Estimated by a model fitted to DFT

crystal  space group  case  functional  result
α-Al2O3  -  interstitial Sb atom, q = +1  ML-predicted r2SCAN  kinetic barrier to long-range diffusion 2.19 eV
zinc-blende BAs  -  interstitial Nb atoms with charge -1  ML-predicted r2SCAN  activation energy for migration 2.69 eV
monoclinic zirconium oxide  -  vanadium hopping between interstitial positions, +3 charge state  ML-estimated r²SCAN  migration barrier 2.35 eV
LiTaO3  -  Se_O bound to a nearest-neighbour O vacancy in the 0 charge state, rhombohedral  estimated r2SCAN  diffusion barrier 3.99 eV
BeO  P63mc  migration of interstitial Pt, wurtzite, charge 0  surrogate HSE06  hopping barrier for long-range diffusion 1.03 eV
ZnTe  F-43m  cobalt migration by the interstitial mechanism, zinc-blende, charge +2  ML-predicted r2SCAN  migration barrier 0.45 eV
GaP  F-43m  W interstitial in the +2 charge state, zinc-blende  ML-r2SCAN  energy barrier for diffusion (excluding formation) 1.27 eV
rhombohedral LaAlO3  -  Co_int^0  ML-predicted HSE06  migration barrier 1.44 eV
TaN  -  N-site Mn with an adjacent N vacancy, WC-type  ML-estimated r2SCAN  migration barrier 4.8 eV
zircon, ZrSiO4  -  La interstitial carrying total charge +3  surrogate r2SCAN  hopping barrier for long-range diffusion 1.31 eV
BN  F-43m  interstitial Ru atom in charge state +2, zinc-blende  ML-estimated r2SCAN  migration enthalpy 3.04 eV
zinc-blende ZnS  -  La interstitial, q = +3  ML-estimated r2SCAN  kinetic barrier to long-range diffusion 1.47 eV
zinc-blende CdTe  -  diffusing Au interstitials in the +1 charge state  ML-estimated HSE06  diffusion barrier 0.53 eV
SiC  -  Ta interstitial carrying total charge 0, 3C  ML-predicted r2SCAN  kinetic barrier to long-range diffusion 1.64 eV
HfO2  -  N in interstitial configuration [+3], monoclinic  estimated r2SCAN  rate-limiting migration barrier 1.88 eV
ZnO  P63mc  Pd migration by the interstitial mechanism, wurtzite, charge +2  ML-estimated r2SCAN  diffusion barrier 1.01 eV